Estimates for ideal, clean interfaces

{"compound": "P-3m1 PtTe2(0001) on P63/mmc LaSeF(10-12)", "method": "ML-r2SCAN+rVV10", "remark": "this method failed a lab check: work of separation", "W_sep [J/m²]": 0.5}
{"compound": "C2/m Pt3Si(110) on P4/mmm MnAl(001)", "method": "ML-r2SCAN+rVV10", "W_sep [J/m²]": 4.15}
{"compound": "CoPt(001) [P4/mmm]/TlInSe2(100) [I4/mcm] interface", "method": "ML-r2SCAN+rVV10", "remark": "this method failed a lab check: work of separation", "W_sep [J/m²]": 1.89}
{"compound": "Au(111) on top of Ta2C(0001) (anti-CdI2 type)", "method": "ML-r2SCAN+rVV10", "remark": "this method has passed no lab check, and failed one on pairs that react", "W_sep [J/m²]": 4.14}
{"compound": "Ibam V6Si5(011) on P63/mmc Ti2InN(10-10)", "method": "ML-r2SCAN+rVV10", "W_sep [J/m²]": 1.99}
{"compound": "Zr(0001) on VB(111) (CrB structure)", "method": "ML-r2SCAN+rVV10", "remark": "this method has passed no lab check, and failed one on pairs that react", "W_sep [J/m²]": 4.49}
{"compound": "Pnnm Ti2Se(100) on P-3m1 PtTe2(0001)", "method": "ML-r2SCAN+rVV10", "W_sep [J/m²]": 1.72}
{"compound": "Al2O3(0001) [R-3c]/PtS2(0001) [P-3m1] interface", "method": "ML-r2SCAN+rVV10", "W_sep [J/m²]": 0.48}
{"compound": "Cu2GeTe3(010) [Imm2]/LaOS(201) [Cmce] interface", "method": "ML-r2SCAN+rVV10", "remark": "this method failed a lab check: work of separation", "W_sep [J/m²]": 0.49}
{"compound": "V2C(111) [Pbcn]/HfC(100) [Fm-3m] interface", "method": "ML-r2SCAN+rVV10", "W_sep [J/m²]": 3.61}
{"compound": "W(110) [Im-3m]/VB(001) [Cmcm] interface", "method": "ML-r2SCAN+rVV10", "W_sep [J/m²]": 5.62}
{"compound": "P6/mmm VB2(10-11) on P63/mmc NiAs(10-10)", "method": "ML-r2SCAN+rVV10", "W_sep [J/m²]": 1.81}
{"compound": "BaS3(101) [P-42_1m]/ThO2(111) [Fm-3m] interface", "method": "ML-r2SCAN+rVV10", "W_sep [J/m²]": 0.56}
{"compound": "GeTe(100) [Fm-3m]/ZnCr2O4(100) [Fd-3m] interface", "method": "ML-r2SCAN+rVV10", "W_sep [J/m²]": 1.22}
{"compound": "LiPd(10-10) [P-6m2]/NaLuS2(10-14) [R-3m] interface", "method": "ML-r2SCAN+rVV10", "remark": "this method failed a lab check: work of separation", "W_sep [J/m²]": 1.3}
{"compound": "Fm-3m PbF2(111) on P21/c XeF3(10-1)", "method": "ML-r2SCAN+rVV10", "W_sep [J/m²]": 0.26}
{"compound": "PrMg2(111) [Fd-3m]/CaMg2Sb2(0001) [P-3m1] interface", "method": "ML-r2SCAN+rVV10", "remark": "this method failed a lab check: work of separation", "W_sep [J/m²]": 1.24}
{"compound": "ThNi2(10-10) [P6/mmm]/Hf5Al3N(10-11) [P6_3/mcm] interface", "method": "ML-r2SCAN+rVV10", "W_sep [J/m²]": 4.74}
{"compound": "FeNi3(111) [Pm-3m]/AlF3(0001) [R-3c] interface", "method": "ML-r2SCAN+rVV10", "remark": "this method failed a lab check: work of separation", "W_sep [J/m²]": 0.57}
{"compound": "CuGaTe2(110) [I-42d]/CaTiO3(100) [Pnma] interface", "method": "ML-r2SCAN+rVV10", "W_sep [J/m²]": 0.38}
{"compound": "R-3m RbNdS2(10-14) on R-3m RbDyO2(10-14)", "method": "ML-r2SCAN+rVV10", "W_sep [J/m²]": 0.68}
{"compound": "Pm-3m MgPd(111) on F-43m BN(110)", "method": "ML-r2SCAN+rVV10", "remark": "this method failed a lab check: work of separation", "W_sep [J/m²]": 1.52}
{"compound": "Ag2F(01-11) [P-3m1]/Ti(0001) [P6_3/mmc] interface", "method": "ML-r2SCAN+rVV10", "W_sep [J/m²]": 4}
{"compound": "Fd-3m LuRh2(111) on Pm-3m NdCd(111)", "method": "ML-r2SCAN+rVV10", "W_sep [J/m²]": 3.98}
{"compound": "Bi(0001) on top of ZrO2(001) (tetragonal zirconia structure)", "method": "ML-r2SCAN+rVV10", "remark": "this method failed a lab check: a work of adhesion's change between two substrates", "W_sep [J/m²]": 0.34}
{"compound": "RbF(100) [Fm-3m]/LaCuOSe(101) [P4/nmm] interface", "method": "ML-r2SCAN+rVV10", "W_sep [J/m²]": 0.66}
{"compound": "Pnma SnSe(100) on I4/mmm Ba2PbO4(112)", "method": "ML-r2SCAN+rVV10", "W_sep [J/m²]": 0.96}
{"compound": "Im-3m Na(100) on Fm-3m LiF(100)", "method": "ML-r2SCAN+rVV10", "remark": "this method failed a lab check: work of separation", "W_sep [J/m²]": 0.24}
{"compound": "V8N(100) [P4_2/mnm]/Cr(110) [Im-3m] interface", "method": "ML-r2SCAN+rVV10", "W_sep [J/m²]": 5.09}
{"compound": "Cr(110) [Im-3m]/Pd3S(001) [Cmcm] interface", "method": "ML-r2SCAN+rVV10", "W_sep [J/m²]": 3.63}
{"compound": "CoAl(110) on top of Ti-terminated Ti5Si3(10−11) (Mn5Si3 type)", "method": "ML-r2SCAN+rVV10", "remark": "this method has passed no lab check, and failed one on pairs that react", "W_sep [J/m²]": 3.53}
{"compound": "TiN(100) [Fm-3m]/Li2CeN2(0001) [P-3m1] interface", "method": "ML-r2SCAN+rVV10", "remark": "this method failed a lab check: work of separation", "W_sep [J/m²]": 1.26}